Output of a DFT surrogate for real and hypothetical materials (not simulated directly):

crystal; space group; case; method; remark; result
Li5Ti4Nb5SiO25; P1; -; ML-r2SCAN; -; low-frequency dielectric constant 36
Be4B on AlAs(110); -; -; ML-r2SCAN; -; interface energy per unit area 1.6 J/m2
Lu3ScN4; R-3m; (01-18) surface; ML-r2SCAN; -; E_vac − E_VBM 3.4 eV
zinc metastannate; #167; -; ML-r2SCAN; -; electron band mass 0.22 mₑ
TaAs(001)/Cu2ZnGeS4(001); -; -; ML-r2SCAN+rVV10 with HSE06 band edges; this method failed a lab check; n-type Schottky barrier 0.9 eV
AgSnGaS3; Cm; -; ML-r2SCAN; -; average lattice thermal conductivity κ_L at 300 K without isotope scattering (Boltzmann transport equation, r2SCAN) 1.1 W/mK
post-titanite CaGe2O5; -; point defect Ba(Ca), in the growth environment that most promotes this defect; ML-r2SCAN with HSE06 band edges; further charges may be stable; defect formation energy at mid-gap 1.5 eV
Nb3Rh7; C2/m; (112) surface; ML-r2SCAN; -; specific surface energy 2.5 J/m2